Machine-learning estimates, not calculations

compound  theory  remark  W_sep [J/m^2]
Ti2InN(0001)/IrSi(011)  surrogate r²SCAN+rVV10  -  4.79
MgF2(110)/TbNiSb(100)  surrogate r²SCAN+rVV10  -  0.95
AgLaOS(001)/NdPdBi(110)  surrogate r²SCAN+rVV10  -  1.57
film of Ag(111) on TaC(110)  surrogate r²SCAN+rVV10  this method has passed no lab check, and failed one on pairs that react  2.76
Y2C(0001)/NiB(111)  surrogate r²SCAN+rVV10  -  3.45
Ti3InN(100)/PtS2(0001)  surrogate r²SCAN+rVV10  this method failed a lab check: work of separation  2.33
NiAs(10-11)/GaAs(100)  surrogate r²SCAN+rVV10  this method failed a lab check: work of separation  1.76
Ta2Ni(211)/As(0001)  surrogate r²SCAN+rVV10  -  3.09
WSi2(110)/MnPS3(001)  surrogate r²SCAN+rVV10  this method failed a lab check: work of separation  0.79
Rh(110)/Hf2Te(001)  surrogate r²SCAN+rVV10  -  3.21
P6/mmm NdGa2(10-11) on I-42d ZnSnAs2(110)  surrogate r²SCAN+rVV10  this method failed a lab check: work of separation  1.61
Mo(110)/Sr3BiN(110)  surrogate r²SCAN+rVV10  this method failed a lab check: work of separation  1.03
Sc2O2S(0001)/NaBiO3(0001)  surrogate r²SCAN+rVV10  -  0.59
fcc Co(111)/InN(0001)B  surrogate r²SCAN+rVV10  this method failed a lab check: work of separation  3.23
Sb(01-15)/Sn(101)  surrogate r²SCAN+rVV10  -  0.79
CuGaSe2(101)/FeSe2(101)  surrogate r²SCAN+rVV10  -  0.46
Cu(100)/PdCu3(110)  surrogate r²SCAN+rVV10  -  3.57
Ti2N(110)/Zr5Te4(110)  surrogate r²SCAN+rVV10  -  2.14
NbIr(110)/Na2S5(110)  surrogate r²SCAN+rVV10  this method failed a lab check: work of separation  3.06
YZn(100)/WB(001)  surrogate r²SCAN+rVV10  -  3.63
Fm-3m GeTe(110) on C2/m AlWO4(20-1)  surrogate r²SCAN+rVV10  -  0.6
ZrIr3(110)/Cs(110)  surrogate r²SCAN+rVV10  -  1.25
PdCoO2(01-12)/fcc Co(110)  surrogate r²SCAN+rVV10  -  2.72
MnIr(112)/CoSn(20-21)  surrogate r²SCAN+rVV10  -  3.39
monoclinic Al2O3(100)/InGaSb2(001) [zincblende (100)]  surrogate r²SCAN+rVV10  -  0.36
I4/mcm Hf2Ge(211) on P213 PdGa(110)  surrogate r²SCAN+rVV10  -  2.89
Pd(111)/FeSn(0001)  surrogate r²SCAN+rVV10  -  4.27
Fe3Si(100)/CuAu(101)  surrogate r²SCAN+rVV10  -  3.27
MoB(001)/BaTe2(101)  surrogate r²SCAN+rVV10  this method failed a lab check: work of separation  1.53
V2AlC(0001)/ThNi2(10-11)  surrogate r²SCAN+rVV10  -  3.89
ScPt(111)/CrB4(100)  surrogate r²SCAN+rVV10  -  3.82
Ba3SnO(100)/AuSn(0001)  surrogate r²SCAN+rVV10  -  2.14